# Surrogate-model predictions for materials that may not exist (not first-principles results)

Within ML-r2SCAN+rVV10, BaCHF2 (P-1, triclinic) (remark: without LO-TO splitting) is found to have a highest phonon wavenumber at q = 0 (without LO–TO splitting) of 2945 cm⁻¹.
Ni3VP3 (Cm, monoclinic) was studied in ML-r2SCAN+rVV10, where its E_form equals -0.58 eV atom⁻¹.
Nb2Hf2S3 (C2/m, monoclinic) was studied in ML-r2SCAN meta-GGA, where its electron-phonon resistivity at 300 K equals 73 uOhm cm.
P63/mmc C(0001) on P-3m1 CaCd2Sb2(0001) was studied in ML-r2SCAN+rVV10 (remark: this method failed a lab check), where its ideal work of separation equals 0.33 J/m^2.
V_B migration in WTi7B8 (Fm-3m, cubic) (path: the easiest) was studied in ML-r2SCAN on a learned potential's paths, where its E_m equals 2.81 eV.
The V_N (q = 0) defect in Sc3Si6N11 (P4bm, tetragonal) (N-rich conditions) was studied in ML-r2SCAN meta-GGA, where its formation energy E_f equals 4.25 eV.
Within ML-r2SCAN meta-GGA, LuMg8TiCu2Ni4 (Cmmm) is found to have an electron-phonon resistivity at 300 K of 25.8 uOhm cm.
Within ML-r2SCAN meta-GGA, Nb3Pt on InGaAs2(110) is found to have an interfacial energy of 0.76 J/m^2.
amorphous Si38In33S29 oxide was studied in ML-r2SCAN+rVV10 (remark: a learned potential made the glass), where its Young's modulus equals 60 GPa.
A (110) slab of AgCa4I2F7 (Pc, monoclinic) (from the bulk band edges) was studied in ML-HSE06 hybrid DFT, where its E_vac − E_VBM equals 6.29 eV.
Within ML-r2SCAN meta-GGA, the (112) surface of RhAg8 (I4/mmm) is found to have a surface energy γ of 1.07 J/m^2.
SnCuY3S7 (P6_3, hexagonal) was studied in ML-r2SCAN meta-GGA, where its bulk modulus equals 61 GPa.